Formula	Functional	Remark	Unrelaxed work of adhesion [J/m²]
crystalline W3MoN4 deposited on Al2O3, with 2 interfacial O atoms per nm²	ML-r2SCAN meta-GGA	a learned potential made the glass	2.35
crystalline HfZr deposited on Al2O3	ML-r2SCAN meta-GGA	a learned potential made the glass	4.02
Ir3Y deposited on HfO2	ML-r2SCAN meta-GGA	a learned potential made the glass	3.04
VCu deposited on ZrO2	ML-r2SCAN meta-GGA	a learned potential made the glass	2.21
Bi3Cr deposited on ZrO2	ML-r2SCAN meta-GGA	a learned potential made the glass	0.32
crystalline Ru3W deposited on Al2O3, with 4.5 interfacial O atoms per nm²	ML-r2SCAN meta-GGA	a learned potential made the glass	1.76
Mg3Al deposited on Al2O3	ML-r2SCAN meta-GGA	a learned potential made the glass	1.63
Os3Ta on amorphous HfO2 with 4.5 O/nm² between them	ML-r2SCAN meta-GGA	a learned potential made the glass	2.98